Output of a DFT surrogate

1. Mg<sub>3</sub>RuY [P2<sub>1</sub>/m, No. 11]: ML-r2SCAN free-carrier plasma frequency 3.41 eV